Surrogate-model predictions

When Cd on In's site next to Zn on In's site in bixbyite In2O3 in Ia-3 is calculated with ML-HSE06 (remark: shallow levels aren't counted), the ε(+1/0) referenced to the valence band edge is 0.56 eV.
When the Nb-on-Si substitution in the first coordination shell of the Y_Si substitutional defect in alpha-quartz SiO2 is calculated with surrogate HSE06 (remark: shallow levels aren't counted), the transition level above valence band (+2/+1) is 0.37 eV.
We ran ML-estimated HSE06 on the Cl_i defect in the first coordination shell of a single B atom replacing Zr in monoclinic ZrO2 (remark: shallow levels aren't counted) and found that its transition level for 0/-1 relative to the VBM is 2.6 eV.
We ran ML-HSE06 on Se at a site normally held by N as a nearest neighbour of Si occupying one Al site in wurtzite AlN (remark: shallow levels aren't counted) and found that its (+1/0) level measured from the valence band maximum is 4.33 eV.
When the Be_W-Ga_Se pair in 2H-WSe2 in P63/mmc is calculated with ML-estimated HSE06 (remark: shallow levels aren't counted), the transition level above valence band (-2/-3) is 1.22 eV.
When the Al_Ca substitutional defect paired with Nb at a site normally held by Ca at nearest-neighbour distance in fluorite CaF2 is calculated with surrogate HSE06 (remark: shallow levels aren't counted), the thermodynamic charge transition level (+4/+3) from the valence band is 2.94 eV.
We ran estimated HSE06 on beryllium in place of one copper atom paired with iron substituting for copper in cuprite (Cu2O) (remark: shallow levels aren't counted) and found that its ε(+2/+1) − E_V is 0.73 eV.
When a complex of substitutional F on the O sublattice and Se in place of one O atom in rhombohedral perovskite LaAlO3 is calculated with ML-estimated HSE06 (remark: shallow levels aren't counted), the ε(+3/+1) above the valence band maximum is 1.19 eV.